Surrogate-model predictions

1. Fm-3m ScSb(100) on I41/amd Sn(100): ML-predicted r2SCAN+rVV10 W$_{sep}$ 0.8 J/m^2
2. P6$_3$/mmc MoSe$_2$ (0001)/P4/nmm ThOS (001) interface: ML-predicted r2SCAN+rVV10 W$_{sep}$ 0.3 J/m^2
3. R$\bar{3}$c Ba$_3$W$_2$O$_9$ (01$\bar{1}$2)/Pca2$_1$ HfO$_2$ (110) interface: ML-predicted r2SCAN+rVV10 W$_{sep}$ 1 J/m^2
4. Ni (001) in contact with scheelite-structured CaWO$_4$ (112): ML-predicted r2SCAN+rVV10 (remark: this method failed a lab check: a work of adhesion's change between two substrates) W$_{sep}$ 1.1 J/m^2
5. Pm$\bar{3}$m Sc$_3$InN (110)/Fm$\bar{3}$m Au (100) interface: ML-predicted r2SCAN+rVV10 W$_{sep}$ 3 J/m^2
6. Pm$\bar{3}$m TmMg (100)/Fm$\bar{3}$m Ir$_2$P (110) interface: ML-predicted r2SCAN+rVV10 W$_{sep}$ 4.4 J/m^2
7. Immm Ti$_3$B$_4$ (001)/Fm$\bar{3}$m TaC (100) interface: ML-predicted r2SCAN+rVV10 W$_{sep}$ 4.9 J/m^2
8. F$\bar{4}$3m ZnS (100)/Pnma Sb$_2$S$_3$ (100) interface: ML-predicted r2SCAN+rVV10 W$_{sep}$ 0.4 J/m^2
9. Cmcm Fe$_3$Al$_2$Si$_4$ (010)/P2$_1$/m HfSe$_3$ (10$\bar{1}$) interface: ML-predicted r2SCAN+rVV10 (remark: this method failed a lab check: work of separation) W$_{sep}$ 2.3 J/m^2
10. P6$_3$/mmc Re (10$\bar{1}$0)/R$\bar{3}$m Sr$_3$V$_2$O$_8$ (01$\bar{1}$2) interface: ML-predicted r2SCAN+rVV10 (remark: this method failed a lab check: work of separation) W$_{sep}$ 1 J/m^2
11. R-3c ScBO3(10-11) on R-3 ZnSnF6(01-12): ML-predicted r2SCAN+rVV10 W$_{sep}$ 0.7 J/m^2
12. P6/mmm TaB2(0001) on I41/amd YSi2(001): ML-predicted r2SCAN+rVV10 W$_{sep}$ 4.4 J/m^2
13. Fm-3m Li3Sb(111) on P21/m In6S7(001): ML-predicted r2SCAN+rVV10 W$_{sep}$ 0.7 J/m^2
14. P6$_3$/mmc C (0001)/Pm$\bar{3}$m TmTl (111) interface: ML-predicted r2SCAN+rVV10 W$_{sep}$ 1.1 J/m^2
15. I4/mmm TiAl3(001) on I41/a SrZnF4(101): ML-predicted r2SCAN+rVV10 (remark: this method failed a lab check: work of separation) W$_{sep}$ 1.5 J/m^2
16. I4/mmm TaNi$_2$ (001)/Pa$\bar{3}$ MgTe$_2$ (100) interface: ML-predicted r2SCAN+rVV10 (remark: this method failed a lab check: work of separation) W$_{sep}$ 2.1 J/m^2
17. Fd$\bar{3}$m C (110)/Pnma Sr$_3$SiO (100) interface: ML-predicted r2SCAN+rVV10 W$_{sep}$ 1.7 J/m^2
18. Fm-3m Li2Te(111) on Immm Sr2PdO3(101): ML-predicted r2SCAN+rVV10 W$_{sep}$ 1.1 J/m^2
19. R$\bar{3}$m NaRhO$_2$ (10$\bar{1}$4)/I4/mmm BaO$_2$ (001) interface: ML-predicted r2SCAN+rVV10 W$_{sep}$ 0.8 J/m^2
20. Pm$\bar{3}$m BaSnO$_3$ (110)/Cmme Pb$_2$OClF (010) interface: ML-predicted r2SCAN+rVV10 W$_{sep}$ 1 J/m^2
21. P$\bar{3}$1c Ti$_3$O (10$\bar{1}$0)/Pmmn Ag$_3$Sn (100) interface: ML-predicted r2SCAN+rVV10 W$_{sep}$ 2.4 J/m^2
22. P$\bar{1}$ CaGe$_2$O$_5$ (010)/I4/mcm AgAuF$_4$ (101) interface: ML-predicted r2SCAN+rVV10 W$_{sep}$ 1.1 J/m^2
23. F$\bar{4}$3m GaAs (111)B/P$\bar{3}$m1 La$_2$O$_2$S (0001) interface: ML-predicted r2SCAN+rVV10 W$_{sep}$ 1 J/m^2
24. Pnnm Pd$_2$B (110)/Fm$\bar{3}$m Fe$_3$Al (111) interface: ML-predicted r2SCAN+rVV10 W$_{sep}$ 3.5 J/m^2
25. I$\bar{4}$2d CuGaSe$_2$ (101)/P6$_3$/mmc InGaO$_3$ (11$\bar{2}$0) interface: ML-predicted r2SCAN+rVV10 W$_{sep}$ 1.1 J/m^2
26. P3$_1$21 Se (10$\bar{1}$0)/I$\bar{4}$2d CuInS$_2$ (101) interface: ML-predicted r2SCAN+rVV10 W$_{sep}$ 0.4 J/m^2
27. R$\bar{3}$m Y$_2$C (0001)/Ibam SiS$_2$ (100) interface: ML-predicted r2SCAN+rVV10 (remark: this method failed a lab check: work of separation) W$_{sep}$ 1.7 J/m^2
28. Fm$\bar{3}$m Co$_2$MnSi (111)/Pm$\bar{3}$m NdB$_6$ (111) interface: ML-predicted r2SCAN+rVV10 W$_{sep}$ 3.1 J/m^2
29. P2$_1$/m ZrTe$_3$ (001)/I$\bar{4}$2d AgAlS$_2$ (101) interface: ML-predicted r2SCAN+rVV10 (remark: this method failed a lab check: work of separation) W$_{sep}$ 0.3 J/m^2
30. Pm$\bar{3}$m SrHg (100)/Fm$\bar{3}$m RbF (100) interface: ML-predicted r2SCAN+rVV10 (remark: this method failed a lab check: work of separation) W$_{sep}$ 0.7 J/m^2
31. I4/mcm Fe2B(001) on P63/mmc Zn(0001): ML-predicted r2SCAN+rVV10 W$_{sep}$ 3.1 J/m^2
32. Ccce AuSn4(010) on P63/mmc Hf(0001): ML-predicted r2SCAN+rVV10 W$_{sep}$ 3 J/m^2